Estimates, from a fitted model

Columns: ML-estimated Debye characteristic temperature [K]; ML-estimated total thermal conductivity [W/(cm K)]
ZrCu<sub>0.05</sub>Te<sub>2.91</sub>Se<sub>0.09</sub> = 186 0.057
tetragonal NdBi<sub>2</sub>O (P4/nmm) = 164 0.119
Ca(GaRh)2 = 268 0.332
Ru<sub>0.02</sub>Co<sub>0.98</sub>As = 399 0.107
Ce3Ni2B2O3 = 369 0.051
orthorhombic CeNi<sub>5</sub>Bi<sub>3</sub> (Cmcm) = 221 0.095
Ce2Mo3Si5 = 376 0.0474
RbZnSe<sub>2</sub> = 183 0.0112
Yb<sub>0.5</sub>Sn<sub>0.5</sub>Zn<sub>3</sub>P = 259 0.077
Ca<sub>3</sub>Fe<sub>2</sub>O<sub>5</sub>I<sub>2</sub> = 307 0.0365
hexagonal MgInB<sub>4</sub> (P6/mmm) = 625 0.81
Na<sub>4</sub>MnSbO<sub>6</sub> = 473 0.0245
Tb<sub>6</sub>BH<sub>6</sub>BrO<sub>2</sub> = 337 0.070
LiAl<sub>0.97</sub>Cu<sub>0.03</sub>Ge = 470 0.070
GaBH10Fe2 = 415 0.0241
TaO<sub>1.43</sub>S<sub>0.57</sub> = 331 0.061
VGaRh<sub>2</sub> = 377 0.086
Sm2Ga9Ru4Rh = 321 0.093
Ge<sub>2</sub>Bi = 193 0.100
GaRhVGe = 352 0.0388
ErCl<sub>2</sub>Pt<sub>5</sub> = 206 0.162
SrSi<sub>2</sub>(FeO<sub>4</sub>)<sub>2</sub> = 475 0.0338
DyOs<sub>2</sub> = 266 0.104
YOsSb = 271 0.086
CaHfF<sub>6</sub> = 300 0.0452
cubic InNi<sub>12</sub>H<sub>4</sub>C<sub>18</sub> (Im-3) = 456 0.169
YGa3Pb2O8 = 312 0.0179
CeRe<sub>2</sub>Ge<sub>2</sub> = 278 0.0308
Li<sub>1.96</sub>Sc<sub>0.04</sub>Pd<sub>3</sub>B = 233 0.257
La<sub>0.49</sub>Sr<sub>1.74</sub>V<sub>0.26</sub>Mo<sub>1.51</sub>O<sub>6</sub> = 453 0.0243
Ti<sub>9</sub>Dy<sub>26</sub>Ru<sub>8</sub> = 190 0.0107
MoHoO₄F = 336 0.0254